melt-quenched amorphous barium titanium oxide (Ba<sub>0.7</sub>Ti<sub>0.3</sub>O<sub>1.3</sub>) was studied in ML-r2SCAN+rVV10 (remark: a learned potential made the glass), where its ΔE<sub>form</sub> equals -3.22 eV atom⁻¹.
Within ML-r2SCAN+rVV10, melt-quenched amorphous Sn-Te-As-Y (18 at.% Te, 14 at.% As and 11 at.% Y, balance Sn) (remark: a learned potential made the glass) is found to have a ΔE<sub>form</sub> of -0.18 eV atom⁻¹.
Within ML-r2SCAN+rVV10, melt-quenched amorphous Mg-Si-O (cation ratio Mg:Si = 77:23) (remark: a learned potential made the glass) is found to have a ΔE<sub>form</sub> of -2.96 eV atom⁻¹.
Within ML-r2SCAN+rVV10, amorphous Ta57Co43 oxide (remark: a learned potential made the glass) is found to have a ΔE<sub>form</sub> of -2.65 eV atom⁻¹.
Within ML-r2SCAN+rVV10, amorphous Si56H44 at 1.839 g/cm³ (remark: a learned potential made the glass) is found to have a ΔE<sub>form</sub> of 0.18 eV atom⁻¹.
melt-quenched amorphous hafnium magnesium barium oxide (Hf<sub>0.7</sub>Mg<sub>0.21</sub>Ba<sub>0.09</sub>O<sub>1.7</sub>) was studied in ML-r2SCAN+rVV10 (remark: a learned potential made the glass), where its ΔE<sub>form</sub> equals -3.58 eV atom⁻¹.
melt-quenched amorphous tantalum titanium silicon oxide (Ta<sub>0.6</sub>Ti<sub>0.25</sub>Si<sub>0.15</sub>O<sub>2.3</sub>) was studied in ML-r2SCAN+rVV10 (remark: a learned potential made the glass), where its ΔE<sub>form</sub> equals -3.07 eV atom⁻¹.
amorphous Zr58Ni17Hf15Si10 oxynitride with 22% N was studied in ML-r2SCAN+rVV10 (remark: a learned potential made the glass), where its ΔE<sub>form</sub> equals -2.93 eV atom⁻¹.
melt-quenched amorphous Te-Ge-As-Ga (27 at.% Ge, 23 at.% As and 17 at.% Ga, balance Te) was studied in ML-r2SCAN+rVV10 (remark: a learned potential made the glass), where its ΔE<sub>form</sub> equals -0.05 eV atom⁻¹.
melt-quenched amorphous Te-Sb-Ga (35 at.% Sb and 3 at.% Ga, balance Te) was studied in ML-r2SCAN+rVV10 (remark: a learned potential made the glass), where its ΔE<sub>form</sub> equals -0.01 eV atom⁻¹.
Within ML-r2SCAN, a-Fe-B-P (25 at.% B and 10 at.% P, balance Fe) (remark: a learned potential made the glass) is found to have a ΔE<sub>form</sub> of -0.07 eV atom⁻¹.
amorphous La39Si25B24Al12 oxynitride with 47% N was studied in ML-r2SCAN+rVV10 (remark: a learned potential made the glass), where its ΔE<sub>form</sub> equals -2.36 eV atom⁻¹.
melt-quenched amorphous calcium silicon oxide (Ca<sub>0.6</sub>Si<sub>0.4</sub>O<sub>1.4</sub>) was studied in ML-r2SCAN+rVV10 (remark: a learned potential made the glass), where its ΔE<sub>form</sub> equals -3.24 eV atom⁻¹.
Within ML-r2SCAN+rVV10, amorphous Ga4Te66Se30 (remark: a learned potential made the glass) is found to have a ΔE<sub>form</sub> of 0.05 eV atom⁻¹.
Within ML-r2SCAN, amorphous Fe64B24Si12 (remark: a learned potential made the glass) is found to have a ΔE<sub>form</sub> of -0.05 eV atom⁻¹.
Within ML-r2SCAN+rVV10, melt-quenched amorphous IGZO (In:Zn:Ga = 44:37:19) (remark: a learned potential made the glass) is found to have a ΔE<sub>form</sub> of -1.74 eV atom⁻¹.
Within ML-r2SCAN+rVV10, melt-quenched amorphous Hf<sub>31.4</sub>Sc<sub>4.5</sub>Si<sub>1.5</sub>O<sub>42.6</sub>N<sub>20</sub> (remark: a learned potential made the glass) is found to have a ΔE<sub>form</sub> of -3.04 eV atom⁻¹.
a-La-Si-Nb-B (12 at.% Si, 11 at.% Nb and 10 at.% B, balance La) was studied in ML-r2SCAN (remark: a learned potential made the glass), where its ΔE<sub>form</sub> equals -0.09 eV atom⁻¹.
melt-quenched amorphous Sr<sub>14.6</sub>Lu<sub>14.2</sub>Al<sub>11.9</sub>Hf<sub>5</sub>O<sub>35.3</sub>N<sub>19</sub> was studied in ML-r2SCAN+rVV10 (remark: a learned potential made the glass), where its ΔE<sub>form</sub> equals -2.69 eV atom⁻¹.
melt-quenched amorphous W-N (32 at.% N, balance W) was studied in ML-r2SCAN (remark: a learned potential made the glass), where its ΔE<sub>form</sub> equals 0.09 eV atom⁻¹.
melt-quenched amorphous Se-Sb-S (35 at.% Sb and 27 at.% S, balance Se) was studied in ML-r2SCAN+rVV10 (remark: a learned potential made the glass), where its ΔE<sub>form</sub> equals -0.15 eV atom⁻¹.
Within ML-r2SCAN+rVV10, melt-quenched amorphous hafnium lead niobium oxide (Hf<sub>0.75</sub>Pb<sub>0.14</sub>Nb<sub>0.11</sub>O<sub>1.915</sub>) (remark: a learned potential made the glass) is found to have a ΔE<sub>form</sub> of -3.38 eV atom⁻¹.
Within ML-r2SCAN+rVV10, melt-quenched amorphous silicon boron zinc oxide (Si<sub>0.55</sub>B<sub>0.37</sub>Zn<sub>0.08</sub>O<sub>1.735</sub>) (remark: a learned potential made the glass) is found to have a ΔE<sub>form</sub> of -2.73 eV atom⁻¹.
Within ML-r2SCAN+rVV10, amorphous Hf59Al41 oxynitride with 32% N (remark: a learned potential made the glass) is found to have a ΔE<sub>form</sub> of -2.86 eV atom⁻¹.
Within ML-r2SCAN, a-Co-P (26 at.% P, balance Co) (remark: a learned potential made the glass) is found to have a ΔE<sub>form</sub> of -0.17 eV atom⁻¹.
Within ML-r2SCAN+rVV10, melt-quenched amorphous S-Hf (21 at.% Hf, balance S) (remark: a learned potential made the glass) is found to have a ΔE<sub>form</sub> of -0.91 eV atom⁻¹.
Within ML-r2SCAN+rVV10, melt-quenched amorphous aluminum silicon titanium hafnium oxide (Al<sub>0.48</sub>Si<sub>0.28</sub>Ti<sub>0.17</sub>Hf<sub>0.07</sub>O<sub>1.76</sub>) (remark: a learned potential made the glass) is found to have a ΔE<sub>form</sub> of -3.17 eV atom⁻¹.
a-Fe-Co-B (26 at.% Co and 23 at.% B, balance Fe) was studied in ML-r2SCAN (remark: a learned potential made the glass), where its ΔE<sub>form</sub> equals 0.00 eV atom⁻¹.
Within ML-r2SCAN+rVV10, melt-quenched amorphous silicon yttrium aluminum oxide (Si<sub>0.7</sub>Y<sub>0.21</sub>Al<sub>0.09</sub>O<sub>1.85</sub>) (remark: a learned potential made the glass) is found to have a ΔE<sub>form</sub> of -3.17 eV atom⁻¹.
amorphous Sn52As21Zn20Si7 oxide was studied in ML-r2SCAN+rVV10 (remark: a learned potential made the glass), where its ΔE<sub>form</sub> equals -1.77 eV atom⁻¹.
Within ML-r2SCAN+rVV10, melt-quenched amorphous Si-H-O-N (10 at.% H, 10 at.% O and 7 at.% N, balance Si, mass density 2.371 g cm⁻³) (remark: a learned potential made the glass) is found to have a ΔE<sub>form</sub> of -0.31 eV atom⁻¹.
Within ML-r2SCAN+rVV10, melt-quenched amorphous zinc aluminum tin oxide (Zn<sub>0.38</sub>Al<sub>0.33</sub>Sn<sub>0.29</sub>O<sub>1.455</sub>) (remark: a learned potential made the glass) is found to have a ΔE<sub>form</sub> of -2.18 eV atom⁻¹.